Estimated by a model fitted to DFT

compound & space group & case & functional & remark & result \\
\hline
C-type Y2O3 & - & Ca at a site normally held by Y and substitutional Cl on the O site on neighbouring sites & ML-HSE06 & shallow levels aren't counted & energy of the +2/+1 transition above the valence band top 0.54 eV \\
bixbyite In2O3 & Ia-3 & Hf_In-Li_i pair & ML-predicted HSE06 & - & neutral binding energy -0.34 eV \\
wurtzite GaN & - & F_i-Fe_i complex & estimated HSE06 & - & binding energy with the Fermi level at mid-gap 0.95 eV \\
SiGe, ordered as zinc blende (the real alloy is random) & - & Co-on-Si substitution with the Cu_i defect as its nearest neighbour & surrogate HSE06 & - & binding energy at E_F = the valence band's top 0.4 eV \\
beta-Si3N4 & P63/m & first-neighbour pair formed by the As_N substitutional defect and an empty Si lattice site & estimated HSE06 & - & binding energy (attraction positive) for As_N(0) + v_Si(0) → As_N–v_Si(0) 6.5 eV \\
4H-SiC & P63mc & nearest-neighbour configuration of Co at an interstitial site and a single N atom replacing Si & ML-estimated HSE06 & shallow levels aren't counted & transition level above valence band (+1/0) 1.64 eV \\
α-quartz SiO2 & - & nearest-neighbor pair of interstitial Na and substitutional Mg on the Si sublattice & ML-HSE06 & shallow levels aren't counted & (+2/+1) level measured from the valence band maximum 0.28 eV \\
orthorhombic Si2N2O & - & gallium in place of one nitrogen atom next to nitrogen substituting for oxygen & ML-predicted HSE06 & - & binding energy evaluated at mid-gap 0.43 eV \\
periclase (MgO) & - & Al-on-Mg substitution next to an extra Be atom between lattice sites & surrogate HSE06 & - & binding energy when E_F lies at the conduction band's bottom 0.42 eV \\
zinc-blende InP & - & nearest-neighbour configuration of Cu at a site normally held by In and substitutional Si on the In site & ML-HSE06 & shallow levels aren't counted & transition level above valence band (+1/0) 0.03 eV \\
HfO2 & P21/c & interstitial Cd atoms [0], monoclinic & ML-predicted r2SCAN & - & rate-limiting migration barrier 2.03 eV \\
InGaZnO4 & P2/m & nearest-neighbour pair of F at a site normally held by O and one W atom in place of a host In atom, an ordered alloy & surrogate HSE06 & - & association energy for F_O(+1) + W_In(+2) → F_O–W_In(+3) -0.61 eV \\